* cubic ordered Al1.5Ga0.5O3 [Ia-3], O vacancy migration, ion charge: -2, path: the easiest: ML-r²SCAN on a learned potential's paths activation barrier for hopping 1.37 eV
* monoclinic TaScCa2O6 [P21/m], Sc vacancy migration, ion charge: 1, path: the easiest: ML-HSE06 on a learned potential's paths activation barrier for hopping 2.69 eV
* trigonal Mo2C [P-31m], Mo vacancy migration, path: the easiest: ML-r²SCAN on a learned potential's paths activation barrier for hopping 2.46 eV
* cubic Zn [Im-3m], Zn vacancy migration, path: the easiest: ML-r²SCAN on a learned potential's paths activation barrier for hopping 0.19 eV